Surrogate-model predictions

crystal; case; method; remark; trap level E_t − E_v (0/1+) [eV]
monoclinic HfO₂; tantalum–nickel defect pair (Ta_Hf–Niᵢ); ML-estimated HSE; shallow levels aren't counted; 4.41